Machine-learning estimates, not calculations

{"compound": "Cmcm TiSi2(010) on top of Pm-3n Nb3Sn(110)", "method": "ML-predicted r2SCAN+rVV10", "work of separation (WoS) [J/m^2]": 4.93}
{"compound": "Fm-3m Rb2TeCl6(111) on R-3m Ba3Nb2O8(0001)", "method": "ML-predicted r2SCAN+rVV10", "work of separation (WoS) [J/m^2]": 0.31}
{"compound": "P63/mmc Mg(0001) on Pa-3 PdAs2(110)", "method": "ML-predicted r2SCAN+rVV10", "work of separation (WoS) [J/m^2]": 1.88}
{"compound": "Cmcm ScSi(001) on top of Pm-3m HoRh(110)", "method": "ML-predicted r2SCAN+rVV10", "work of separation (WoS) [J/m^2]": 2.56}
{"compound": "Fd-3m LaRu2(111) on top of I4/mmm Sr3Ti2O7(001)", "method": "ML-predicted r2SCAN+rVV10", "remark": "this method failed a lab check: work of separation", "work of separation (WoS) [J/m^2]": 1.18}
{"compound": "Fd-3m HfMo2(110) on P-3m1 MgO2H2(0001)", "method": "ML-predicted r2SCAN+rVV10", "remark": "this method failed a lab check: work of separation", "work of separation (WoS) [J/m^2]": 1.03}
{"compound": "P6222 NbGe2(10-10) on Pm-3m CsAu(110)", "method": "ML-predicted r2SCAN+rVV10", "remark": "this method failed a lab check: work of separation", "work of separation (WoS) [J/m^2]": 1.01}
{"compound": "F-43m TiPtSn(110) on Fm-3m PbSe(110)", "method": "ML-predicted r2SCAN+rVV10", "work of separation (WoS) [J/m^2]": 1.74}
{"compound": "P63/mmc Ru(10-11) on Pm-3m ScPd3(111)", "method": "ML-predicted r2SCAN+rVV10", "work of separation (WoS) [J/m^2]": 4.33}
{"compound": "P-3m1 Ag2F(01-11) on top of Fm-3m Li2O(111)", "method": "ML-predicted r2SCAN+rVV10", "remark": "this method failed a lab check: work of separation", "work of separation (WoS) [J/m^2]": 0.81}
{"compound": "Fm-3m GeTe(100) on top of P42/mnm TiO2(100)", "method": "ML-predicted r2SCAN+rVV10", "work of separation (WoS) [J/m^2]": 0.29}
{"compound": "P63/mmc V2AlC(0001) on top of Pa-3 PdAs2(111)", "method": "ML-predicted r2SCAN+rVV10", "work of separation (WoS) [J/m^2]": 3.75}